compound; space group; theory; surface energy σ [J/m²]
tetragonal LaO2(001); I4/mmm; ML-r²SCAN+rVV10; 0.69
triclinic Ir2Ni6O9(-211); P-1; ML-r2SCAN meta-GGA; 1.20